- K2Si2Se5 in C2/c: ML-r²SCAN+rVV10 (remark: without LO-TO splitting) highest zone-center phonon frequency 511 cm-1
- LaLuHf4N2 in P3m1: ML-DFT (r2SCAN) shear modulus 70 GPa
- InTc2AgH4Cl16 in P-1: ML-r²SCAN+rVV10 hole mass 8.9 m_e
- KFeAs2O7 in P21/c, (102) face, from the bulk band edges: ML-r²SCAN+U ionization energy 7.51 eV
- a-La2O3–SiO2–Al2O3 (31.6 mol% La2O3, 49.6 mol% SiO2, 18.8 mol% Al2O3): ML-DFT (r2SCAN) (remark: a learned potential made the glass) predicted gap with tail states 4.42 eV
- a-Al0.42Ba0.31Si0.15La0.12ON0.28: ML-r²SCAN+rVV10 (remark: a learned potential made the glass) formation energy -2.81 eV/atom
- SrAgScSe3 in P21/m, Ag-on-Sr antisite defect: ML-DD-RSH-CAM (remark: further charges may be stable) transition level above valence band (0/-1) 0.02 eV
- ZnBe4(GeN2)5 in I-4: ML-r²SCANh (remark: without LO-TO splitting) highest zone-center phonon frequency 863 cm-1